## Cu (111)/bixbyite-type Y2O3 (110) interface
ML-r²SCAN+rVV10 results
remark: this method failed a lab check
ideal work of separation: 1.12 J/m^2

## Al (111)/ζ-Fe2N-type Mo2C (110) interface
ML-r²SCAN+rVV10 results
remark: this method failed a lab check
ideal work of separation: 3.68 J/m^2

## Al(111) on Sn-ended Ti2SnC(0001) (211 MAX structure)
ML-r²SCAN+rVV10 results
remark: this method failed a lab check
ideal work of separation: 1.67 J/m^2

## TiN (001)/Fe2P-type Pd2Si (11−21) interface
ML-r²SCAN+rVV10 results
remark: this method failed a lab check
ideal work of separation: 1.80 J/m^2

## Fe (110)/rutile-type RuO2 (100) interface
ML-r²SCAN+rVV10 results
remark: this method failed a lab check
ideal work of separation: 3.67 J/m^2

## Tl (0001)/litharge-type PbO (001) interface
ML-r²SCAN+rVV10 results
remark: this method failed a lab check
ideal work of separation: 0.35 J/m^2

## Tl (0001)/Si-terminated W5Si3-type W5Si3 (110) interface
ML-r²SCAN+rVV10 results
remark: this method failed a lab check
ideal work of separation: 1.20 J/m^2

## Ir (001)/MnP-type NiGe (011) interface
ML-r²SCAN+rVV10 results
remark: this method failed a lab check
ideal work of separation: 3.81 J/m^2

## Ru (0001)/X1 oxyorthosilicate-type La2SiO5 (−101) interface
ML-r²SCAN+rVV10 results
remark: this method failed a lab check
ideal work of separation: 1.25 J/m^2

## Pt (111)/X1 oxyorthosilicate-type La2SiO5 (−101) interface
ML-r²SCAN+rVV10 results
remark: this method failed a lab check
ideal work of separation: 1.14 J/m^2

## Os (0001)/ζ-Fe2N-type V2C (111) interface
ML-r²SCAN+rVV10 results
remark: this method failed a lab check
ideal work of separation: 4.48 J/m^2

## Rh (001)/CrB-type VB (111) interface
ML-r²SCAN+rVV10 results
remark: this method failed a lab check
ideal work of separation: 5.50 J/m^2

## Pd(111) on RhSi(001) (FeSi structure)
ML-r²SCAN+rVV10 results
remark: this method failed a lab check
ideal work of separation: 3.78 J/m^2

## Bi(0001) on NiGe(210) (MnP structure)
ML-r²SCAN+rVV10 results
remark: this method failed a lab check
ideal work of separation: 0.93 J/m^2

## Al3Sc (111)/Ti-terminated Mn5Si3-type Ti5Si3 (0001) interface
ML-r²SCAN+rVV10 results
remark: this method failed a lab check
ideal work of separation: 2.62 J/m^2

## Sn(100) on Nb2C(0001) (anti-CdI2 structure)
ML-r²SCAN+rVV10 results
remark: this method failed a lab check
ideal work of separation: 3.31 J/m^2

## Cu (111)/Nb-terminated 211 MAX-type Nb2AlC (0001) interface
ML-r²SCAN+rVV10 results
remark: this method failed a lab check
ideal work of separation: 4.31 J/m^2

## Ca (111)/rock salt-type SrO (110) interface
ML-r²SCAN+rVV10 results
remark: this method failed a lab check
ideal work of separation: 1.36 J/m^2

## W (110)/monoclinic tungsten trioxide-type WO3 (010) interface
ML-r²SCAN+rVV10 results
remark: this method failed a lab check
ideal work of separation: 1.76 J/m^2

## Fe (110)/ζ-Fe2N-type V2C (110) interface
ML-r²SCAN+rVV10 results
remark: this method failed a lab check
ideal work of separation: 4.29 J/m^2

## Os (0001)/scheelite-type BaWO4 (101) interface
ML-r²SCAN+rVV10 results
remark: this method failed a lab check
ideal work of separation: 0.58 J/m^2

## Pb (111)/fluorite-type NiSi2 (110) interface
ML-r²SCAN+rVV10 results
remark: this method failed a lab check
ideal work of separation: 1.15 J/m^2

## Ga(010) on CeO2(111) (fluorite structure)
ML-r²SCAN+rVV10 results
remark: this method failed a lab check
ideal work of separation: 1.21 J/m^2

## Ga (010)/wolframite-type MgWO4 (−111) interface
ML-r²SCAN+rVV10 results
remark: this method failed a lab check
ideal work of separation: 0.64 J/m^2